- amorphous Zr42La37Ti13Hf8 oxide: ML-DFT (r2SCAN) (remark: a learned potential made the glass) total dielectric constant (electronic + ionic) 24.1